# Learned estimates of DFT results for possibly hypothetical materials (not simulated directly)

With ML-HSE06, we obtain for monoclinic Ga$_2$GeO$_5$ (C2/c) an electronic permittivity of 3.72.

Calculations on monoclinic GaTi$_2$SbO$_8$ (P2$_1$/c) with ML-r2SCAN yield an electronic permittivity of 5.28.

Calculations on LaFeTeO6 (P-31c) with ML-HSE06 yield an electronic permittivity of 3.86.

Calculations on Sr2SmAl3O8 (Pn-3m, no. 224) with ML-HSE06 yield an electronic permittivity of 2.98.

With ML-r2SCAN+U and HSE06, we obtain for triclinic EuY$_3$Sn$_4$Sb$_4$O$_{24}$ (P$\bar{1}$) an electronic permittivity of 3.81.

Calculations on monoclinic TlSrCrF$_6$ (P2$_1$/c) with ML-HSE06 yield an electronic permittivity of 2.54.

With ML-HSE06, we obtain for tetragonal BaYSe$_2$F (P4/mmm) an electronic permittivity of 4.94.

Calculations on rhombohedral Ba$_3$YBiS$_6$ (R$\bar{3}$c) with ML-HSE06 yield an electronic permittivity of 5.81.

Calculations on orthorhombic Y$_2$PO$_4$(AsO$_4$) (Cccm) with ML-HSE06 yield an electronic permittivity of 3.03.

With ML-HSE06, we obtain for triclinic Mo$_2$Se$_2$SO (P$\bar{1}$) an electronic permittivity of 10.9.

With ML-r2SCAN, we obtain for YFeOSe (P4/nmm) an electronic permittivity of 9.3.

With ML-r2SCAN, we obtain for triclinic ordered KSb$_3$I$_{0.5}$Cl$_{1.5}$O$_4$ (P1) an electronic permittivity by r2SCAN of 4.19.

Calculations on Zn2Al10SiAs2Te13 (P-1) with ML-r2SCAN yield an electronic permittivity by r2SCAN of 6.99.

With ML-HSE06, we obtain for rhombohedral BaBi$_2$Co$_2$O$_8$ (R$\bar{3}$) an electronic permittivity of 5.56.

Calculations on monoclinic Na$_6$Ho$_8$O$_{12}$(O$_2$)$_3$ (P2$_1$/c) with ML-r2SCAN yield an electronic permittivity by r2SCAN of 3.40.

With ML-r2SCAN, we obtain for monoclinic Ca$_2$Mg$_{11}$H$_2$C$_8$O$_{30}$ (Cm) an electronic permittivity by r2SCAN of 2.64.

Calculations on monoclinic Sr$_3$Ta$_2$In$_6$O$_{17}$ (P2$_1$/c) with ML-r2SCAN yield an electronic permittivity of 4.19.

With ML-r2SCAN, we obtain for monoclinic Cu$_5$Ta$_2$O$_{10}$ (P2$_1$) an electronic permittivity by r2SCAN of 5.78.

Calculations on monoclinic Na$_3$VO(CO$_3$)(O$_2$)$_2$ (Cm) with ML-HSE06 yield an electronic permittivity of 2.48.

With ML-r2SCAN, we obtain for rhombohedral KNaLaBiO$_6$ (R$\bar{3}$) an electronic permittivity of 3.60.

With ML-r2SCAN, we obtain for monoclinic CuGaLi$_2$O$_6$ (C2/m) an electronic permittivity of 6.62.

With ML-r2SCAN, we obtain for monoclinic AgP$_3$O$_8$ (P2$_1$/m) an electronic permittivity by r2SCAN of 2.66.

With ML-r2SCAN, we obtain for orthorhombic Mg$_3$BeTe$_4$ (Pmn2$_1$) an electronic permittivity by r2SCAN of 5.45.

With ML-r2SCAN, we obtain for monoclinic ordered GeTe$_{0.75}$S$_{0.25}$ (P2/c) an electronic permittivity of 31.7.

With ML-HSE06, we obtain for CoFeP2O7 (P1) an electronic permittivity of 3.00.

Calculations on Ba8Sn4SO3F24 (Cc) with ML-r2SCAN yield an electronic permittivity by r2SCAN of 2.57.

Calculations on Sc28MoSe14S7N16 (P-1) with ML-r2SCAN yield an electronic permittivity of 8.9.

With ML-r2SCAN, we obtain for monoclinic CsRbSbAuS$_4$ (Cm) an electronic permittivity of 4.17.

Calculations on ZnZrP2 (P3m1) with ML-HSE06 yield an electronic permittivity of 13.7.

Calculations on triclinic Sr$_3$Fe$_2$Si$_4$O$_{13}$ (P$\bar{1}$) with ML-HSE06 yield an electronic permittivity of 2.91.

With ML-r2SCAN, we obtain for rhombohedral BaCuBiSbO$_6$ (R3) an electronic permittivity of 5.39.

Calculations on orthorhombic Dy(SeO$_3$)Cl (Pnma) with ML-r2SCAN yield an electronic permittivity of 3.14.